Q: What does ML-DFT-r2SCAN give for As₂TeSeS(101̄) [P2₁/m]?
A: The adsorption energy of CH₃ calculated with the r²SCAN functional is 1.3 eV.

Q: What does ML-r2SCAN+rVV10 give for a-Ta₀.₃₁Y₀.₃Si₀.₂₅Hf₀.₁₄O₂ (remark: a learned potential made the glass)?
A: The density is 6.1 g/cm^3.